Estimates from a network trained on simulations for known or invented materials:

## R-3m B6As(10-11) on F-43m BeS(110)
ML-r2SCAN+rVV10 results
remark: this method failed a lab check
W_sep: 1.4 J/m²

## P63mc MoN(11-20) on Cm ScAl3N4(010) [wurtzite (11-20)]
ML-r2SCAN+rVV10 results
remark: this method failed a lab check
W_sep: 2.9 J/m²

## Pm-3n V3Si(110) on Fm-3m CoSi2(111)
ML-r2SCAN+rVV10 results
remark: this method failed a lab check
W_sep: 4.7 J/m²

## hexagonal Dy(0001)/hexagonal MoS2(0001) interface
ML-r2SCAN+rVV10 results
remark: this method failed a lab check
W_sep: 1.7 J/m²

## P4/mmm NbIr(101) on Fm-3m K2SiF6(110)
ML-r2SCAN+rVV10 results
remark: this method failed a lab check
W_sep: 0.5 J/m²

## Fm-3m Pt(111) on P6322 SrTa4O11(11-22)
ML-r2SCAN+rVV10 results
remark: this method failed a lab check
W_sep: 1.3 J/m²

## PbFCl-type LaSF(001)/tetragonal Ba4Sb2O(101) interface
ML-r2SCAN+rVV10 results
remark: this method failed a lab check
W_sep: 0.6 J/m²

## tetragonal TiSb2(101)/anti-Ruddlesden-Popper Ca4P2O(001) interface
ML-r2SCAN+rVV10 results
remark: this method failed a lab check
W_sep: 0.9 J/m²

## tetragonal CuGaS2(110)/zircon-type HfSiO4(100) interface, fit 3
ML-r2SCAN+rVV10 results
remark: this method failed a lab check
W_sep: 0.7 J/m²

## hexagonal Pd2Si(10-10)/cubic MgPd(110) interface
ML-r2SCAN+rVV10 results
remark: this method failed a lab check
W_sep: 2.8 J/m²

## orthorhombic P(010)/tetragonal BaTe3(100) interface
ML-r2SCAN+rVV10 results
remark: this method failed a lab check
W_sep: 0.2 J/m²

## Cmcm HfGe2(010) on P-6m2 MoP(10-10), fit 2
ML-r2SCAN+rVV10 results
remark: this method failed a lab check
W_sep: 2.7 J/m²

## hexagonal AlN(10-10)/cubic CsAu(100) interface
ML-r2SCAN+rVV10 results
remark: this method failed a lab check
W_sep: 1.0 J/m²

## orthorhombic FeAl6(100)/hexagonal WC(10-10) interface
ML-r2SCAN+rVV10 results
remark: this method failed a lab check
W_sep: 3.6 J/m²

## F-43m CuI(111)A on R-3m B(10-11)
ML-r2SCAN+rVV10 results
remark: this method failed a lab check
W_sep: 1.6 J/m²

## chalcopyrite MgGeAs2(100)/scheelite-type HfGeO4(001) interface
ML-r2SCAN+rVV10 results
remark: this method failed a lab check
W_sep: 0.9 J/m²

## hexagonal K3P(10-10)/cubic TiC(100) interface
ML-r2SCAN+rVV10 results
remark: this method failed a lab check
W_sep: 0.6 J/m²

## Pmc21 ScAlN2(010) [wurtzite (10-10)] on Cm AlGa3N4(010) [wurtzite (11-20)]
ML-r2SCAN+rVV10 results
remark: this method failed a lab check
W_sep: 2.6 J/m²

## orthorhombic Pd2B(101)/orthorhombic AlTaO4(010) interface
ML-r2SCAN+rVV10 results
remark: this method failed a lab check
W_sep: 1.1 J/m²

## cubic CaS(100)/tetragonal SnF4(001) interface
ML-r2SCAN+rVV10 results
remark: this method failed a lab check
W_sep: 0.4 J/m²

## hexagonal SrAg5(0001)/MoSi2-type TaNi2(110) interface
ML-r2SCAN+rVV10 results
remark: this method failed a lab check
W_sep: 2.7 J/m²

## P63mc AlN(0001)A on R-3 CaPtF6(01-12)
ML-r2SCAN+rVV10 results
remark: this method failed a lab check
W_sep: 2.8 J/m²

## cubic TiN(100)/cubic Nb3Sn(111) interface
ML-r2SCAN+rVV10 results
remark: this method failed a lab check
W_sep: 2.6 J/m²

## orthorhombic NaAlF4(010)/rhombohedral Al2O3(0001) interface
ML-r2SCAN+rVV10 results
remark: this method failed a lab check
W_sep: 1.1 J/m²

## monoclinic Y2SiO5(11-1)/cubic Li2Se(110) interface
ML-r2SCAN+rVV10 results
remark: this method failed a lab check
W_sep: 1.1 J/m²

## cubic SrTe(100)/monoclinic ScNbO4(010) interface
ML-r2SCAN+rVV10 results
remark: this method failed a lab check
W_sep: 0.6 J/m²

## tetragonal MgF2(101)/orthorhombic AlO2H(100) interface
ML-r2SCAN+rVV10 results
remark: this method failed a lab check
W_sep: 0.8 J/m²

## rhombohedral Ga2O3(0001)/rhombohedral LaAlO3(0001) interface
ML-r2SCAN+rVV10 results
remark: this method failed a lab check
W_sep: 2.1 J/m²

## R-3m Sr3P2O8(0001) on F-43m GaAs(111)B
ML-r2SCAN+rVV10 results
remark: this method failed a lab check
W_sep: 0.8 J/m²

## rhombohedral Sb(0001)/α-SeO2(100) interface
ML-r2SCAN+rVV10 results
remark: this method failed a lab check
W_sep: 0.2 J/m²

## Fm-3m Au(100) on F-43m InP(100)
ML-r2SCAN+rVV10 results
remark: this method failed a lab check
W_sep: 2.0 J/m²

## I4/mmm TaNi2(112) on Fm-3m CsH(100)
ML-r2SCAN+rVV10 results
remark: this method failed a lab check
W_sep: 1.6 J/m²